Machine-learning estimates for possibly hypothetical materials (not simulated directly).

| Crystal | Symmetry | Case | Theory | Result |
|---|---|---|---|---|
| (0001)-oriented Sc2NF surface | R-3m, rhombohedral | - | ML-BEEF-vdW, on RPBE's structures | adsorption energy of O by BEEF-vdW -2.95 eV |
| (31-1)-oriented monoclinic Ni4B3 surface | - | - | an ML model of the study of adsorption in HSE06+D4 (starting from r²SCAN's structures) | adsorption energy of H by HSE06+D4 -0.62 eV |
| (2-1-11)-oriented Re3InZnV3 surface | P31m, trigonal | - | ML-BEEF-vdW, on RPBE's structures | adsorption energy of O by BEEF-vdW -1.85 eV |
| YPdSb | Pnma | (210) surface | an ML model of the study of adsorption in HSE06+D4 (starting from r²SCAN's structures) | adsorption energy of Cl by HSE06+D4 -2.04 eV |
| Ni4TiGeO8 | F-43m | (100) surface | an ML model of the study of adsorption in HSE06 (starting from r²SCAN's structures) | adsorption energy of H2O by HSE06 -1.07 eV |
| (001)-oriented Pd3Li2 surface | I4/mmm, tetragonal | - | an ML model of the study of adsorption in HSE06+D4 (starting from r²SCAN+rVV10's structures) | adsorption energy of O by HSE06+D4 0.85 eV |
| V6SiC4 | Cmcm | (130) surface | ML-DFT (r2SCAN) | adsorption energy of OH by r2SCAN -1.31 eV |
| In3S4 | C2/m | (100) surface | ML-RPBE | adsorption energy of OOH by RPBE 4.12 eV |
| CdP3Pb2Au15 | Pm-3 | (312) surface | ML-RPBE | adsorption energy of C by RPBE 3.73 eV |
| (100)-oriented Pt2La6AsSe3 surface | C2/m, monoclinic | - | ML-RPBE | adsorption energy of CO by RPBE -1.06 eV |
| (100)-oriented Ir2Fe5Mn surface | P4/mmm, tetragonal | - | an ML model of the study of adsorption in HSE06 (starting from r²SCAN's structures) | adsorption energy of H by HSE06 -0.81 eV |
| Sc3BeB3S | P3m1 | (10-11) surface | ML-RPBE | adsorption energy of S by RPBE -2.85 eV |
| La4NiAl | P21/m | (10-1) surface | ML-RPBE | adsorption energy of OH by RPBE -2.02 eV |
| (10-12)-oriented Sc2Zn7Mg12 surface | P-3, trigonal | - | ML-DFT (r2SCAN) | adsorption energy of NH3 by r2SCAN -0.90 eV |
| (20-21)-oriented Ir3Si surface | P6_3/mmc, hexagonal | - | ML-RPBE | adsorption energy of Cl by RPBE -0.76 eV |
| (2-1-12)-oriented Au3RuP3 surface | P-31m, trigonal | - | ML-RPBE | adsorption energy of H by RPBE -0.17 eV |